- hexagonal scandium carbodiimide (Sc2(CN2)3) [P6/mmm, no. 191]: ML-r²SCAN shear modulus 30.1 GPa
- Ge0.69Sc0.23Al0.08O1.684N0.107 glass: ML-r²SCAN (remark: a learned potential made the glass) per-atom formation energy -2.37 eV per atom
- cubic CaO(100) on top of cubic Bi2Sn2O7(110): ML-r²SCAN+rVV10 with HSE06 band edges hole barrier from CaO into Bi2Sn2O7 0.41 eV
- TiPt3/H-terminated diamond(100): ML-r²SCAN with HSE06 band edges (remark: this method failed a lab check) electron Schottky barrier 4.90 eV
- trigonal CsYPuBr6 (0001) surface [P-31c, no. 163], from the bulk band edges: ML-r²SCAN+U+rVV10 ionization potential 3.10 eV
- Cs2BiSc2 [Fmmm]: ML-r²SCAN+rVV10 electron effective mass 0.90 m₀
- I-42d ZnSiAs2(100) on R3m BaTiO3(11-20): ML-r²SCAN+rVV10 with HSE06 band edges hole barrier from ZnSiAs2 into BaTiO3 3.02 eV
- triclinic C32H34N4O2 (010) surface [P-1, no. 2], from the bulk band edges: ML-HSE ionization potential 5.36 eV
- monoclinic SrZnAl2S5 [P21, no. 4], vacancy on the Sr sublattice, optimal growth conditions for forming the defect: ML-r²SCAN with HSE06 band edges (remark: further charges may be stable) defect formation energy with EF halfway between the VBM and CBM 0.45 eV
- Co72Zr22P6 glass: ML-r²SCAN (remark: a learned potential made the glass) density (d) 8.05 g/cm³
- Er/6H-SiC(0001): ML-r²SCAN γ_int 0.65 J m-2
- tetragonal RbMg4Sb3 [P4/mmm, no. 123]: ML-HSE estimated E_gap 1.31 eV
- cubic Li2S(111) on top of hexagonal BeO(10-10): ML-r²SCAN+rVV10 with HSE06 band edges hole barrier from Li2S into BeO 2.86 eV
- K4V2Ge3Te3O18 [Cm]: ML-r²SCAN+U hole mass 15.6 m₀
- orthorhombic CaY2Po4 (111) surface [Cmcm, no. 63]: ML-RPBE S adsorption energy (RPBE) -0.59 eV
- tetragonal ordered ZnTe0.5Se0.5 [I-42d, no. 122], N incorporated on the Te sublattice: ML-HSE (remark: further charges may be stable) (-/0) CTL above the VBM 0.05 eV
- rhombohedral Rb3Tb2Br9 (01-12) surface [R-3c, no. 167]: ML-r²SCAN+rVV10 (remark: 4f levels left out) ionization potential 7.06 eV
- monoclinic AcY3S6 [P21/m, no. 11]: ML-r²SCAN (remark: without LO-TO splitting) highest Γ-point phonon frequency 340 cm-1
- orthorhombic Tl2PF5·H2O (100) surface [Cmcm, no. 63], from the bulk band edges: ML-r²SCAN+U+rVV10 ionization potential 6.66 eV
- MgTaMn4 [F-43m]: ML-r²SCAN plasma frequency ωp 2.29 eV
- P6Te46S48 glass: ML-r²SCAN+rVV10 (remark: a learned potential made the glass) energy of formation ΔEf 0.10 eV per atom
- hexagonal Lu3ScN4 [P63/mmc, no. 194]: ML-r²SCAN shear modulus 116 GPa
- Sc3O3N [P21/m]: ML-r²SCAN hole mass 1.29 m₀
- amorphous B70Sr30 oxide: ML-r²SCAN+rVV10 (remark: a learned potential made the glass) E 51.1 GPa